compound & symmetry & system & method & specific surface energy [J/m2] \\
\hline
aluminum bismuth arsenide (Al$_2$BiAs) & P$\bar{4}$m2, No. 115 & (113) surface & ML-r2SCAN+rVV10 & 0.75 \\